Surrogate-model predictions

estimated r2SCAN+rVV10 run on Cmcm CrB(010) on P212121 BeO2H2(001) (remark: this method failed a lab check: work of separation) finished: work of separation (WoS) = 0.81 J m⁻²
estimated r2SCAN+rVV10 run on Nb(110) on rock salt-type SrO(110) (remark: this method failed a lab check: a work of adhesion's change between two substrates) finished: interfacial cleavage energy = 2.03 J m⁻²
estimated r2SCAN+rVV10 run on Ti₃AlN(110)/YSe(100) interface finished: work of separation (WoS) = 2.36 J m⁻²
estimated r2SCAN+rVV10 run on Au(111)/V₂B₃(010) interface finished: work of separation (WoS) = 3.55 J m⁻²
estimated r2SCAN+rVV10 run on LuMg(110)/TaO₂(100) interface finished: work of separation (WoS) = 2.14 J m⁻²
estimated r2SCAN+rVV10 run on CdZnTe₂(100) [zincblende (110)]/SiGe(110) interface finished: work of separation (WoS) = 1.12 J m⁻²
estimated r2SCAN+rVV10 run on Co₂MnGe(100)/cubic TaN(100) interface finished: work of separation (WoS) = 3.37 J m⁻²
estimated r2SCAN+rVV10 run on Fm-3m ScAs(100) on R-3m CdCN2(01-12) (remark: this method failed a lab check: work of separation) finished: work of separation (WoS) = 0.87 J m⁻²
estimated r2SCAN+rVV10 run on Im-3m W(110) on P212121 KAs(001) (remark: this method failed a lab check: work of separation) finished: work of separation (WoS) = 0.66 J m⁻²
estimated r2SCAN+rVV10 run on Pm-3m ScPd3(110) on Pm-3m CoAl(110) finished: work of separation (WoS) = 3.95 J m⁻²
estimated r2SCAN+rVV10 run on WN(0001)/CoSi₂(111) interface finished: work of separation (WoS) = 4.89 J m⁻²
estimated r2SCAN+rVV10 run on Fm-3m Al(110) on Fm-3m NaCl(100) (remark: this method failed a lab check: work of separation) finished: work of separation (WoS) = 0.25 J m⁻²
estimated r2SCAN+rVV10 run on Cu₃Al(100)/NiF₂(100) interface (remark: this method failed a lab check: work of separation) finished: work of separation (WoS) = 0.71 J m⁻²
estimated r2SCAN+rVV10 run on Im-3m W(111) on R-3 CrI3(0001) (remark: this method failed a lab check: work of separation) finished: work of separation (WoS) = 1.44 J m⁻²
estimated r2SCAN+rVV10 run on PdCu₃(100)/hexagonal CdSe(112̄0) interface (remark: this method failed a lab check: work of separation) finished: work of separation (WoS) = 1.6 J m⁻²
estimated r2SCAN+rVV10 run on V(100)/MgAl₂C₂(0001) interface (remark: this method failed a lab check: work of separation) finished: work of separation (WoS) = 2.81 J m⁻²
estimated r2SCAN+rVV10 run on Nb₄O₅(100)/Au(110) interface finished: work of separation (WoS) = 3 J m⁻²
estimated r2SCAN+rVV10 run on CuAu(001)/Ru(101̄1) interface finished: work of separation (WoS) = 4.25 J m⁻²
estimated r2SCAN+rVV10 run on Cmcm FeAl6(100) on I-42d CuInSe2(101) (remark: this method failed a lab check: work of separation) finished: work of separation (WoS) = 1.29 J m⁻²
estimated r2SCAN+rVV10 run on Al(111) on W-ended tungsten carbide-type WC(0001) (remark: this method has passed no lab check, and failed one on pairs that react) finished: interfacial cleavage energy = 4.39 J m⁻²
estimated r2SCAN+rVV10 run on rhombohedral Al₂O₃(0001)/Mg₃Sb₂(0001) interface finished: work of separation (WoS) = 2.5 J m⁻²
estimated r2SCAN+rVV10 run on In(001)/MoSi₂(001) interface finished: work of separation (WoS) = 1.51 J m⁻²
estimated r2SCAN+rVV10 run on RuAl(100)/Gd₂BiO₂(001) interface finished: work of separation (WoS) = 3.52 J m⁻²
estimated r2SCAN+rVV10 run on Y₂C₃(110)/NaLuS₂(101̄4) interface (remark: this method failed a lab check: work of separation) finished: work of separation (WoS) = 1.31 J m⁻²